Please note that all values here are machine-learned estimates of the indicated method's results, not actual calculations or measurements. Some random noise has been added.

Surrogate DFT-r2SCAN bulk-to-interface segregation energy for the VRh₃ (relaxed from COD 1523066)/Si(111) heterointerface hosting a single Bi atom replacing Si (remark: an idealized interface): -1.0 eV.
The pairing energy for neutral pair from neutral constituents (energy cost of separating the pair) that surrogate DFT-HSE06 assigns to the F interstitial complexed with an Al-on-Ge substitution in zinc-blende SiGe (compositionally ordered alloy) is 1.49 eV.
The value we adopt for the surrogate DFT-r2SCAN relaxed interfacial work of separation of MoSi₂(110) coated with Cd(0001), with 7.6 atoms of H per square nanometre at the boundary (remark: not checked against measurements) is 0.7 J m-2.
The surrogate DFT-r2SCAN functional places the energy of segregation (dopant at the optimal interface site minus dopant in the semiconductor) for the Hf interstitial at the buried interface of Nb₅Si₃-covered Ge(111) (remark: an idealized interface) at -2.5 eV.
With surrogate DFT-HSE06, the binding energy (positive if they attract) (between neutral defects) for the $\mathrm{Zn_{i}}$–$\mathrm{F_{i}}$ pair in cubic GaAs is 0.98 eV.
